Machine-learning estimates for materials that may not exist

| crystal | space group | case | method | remark | result |
|---|---|---|---|---|---|
| a-Al<sub>0.69</sub>Ti<sub>0.28</sub>Zr<sub>0.03</sub>O<sub>1.655</sub> | - | - | ML-r2SCAN+rVV10 | a learned potential made the glass | Young's modulus 151 GPa |
| Ge7TeO16 | P1 | - | ML-r²SCAN | - | estimated band gap 3.40 eV |
| ZrRe2 | R-3m | (11-20) surface | ML-r²SCAN | - | work function 4.30 eV |
| Ca<sub>3</sub>Mg<sub>4</sub>AlAs<sub>8</sub>Ru<sub>4</sub> | Fm-3m | - | ML-HSE06 | - | estimated band gap 0.00 eV |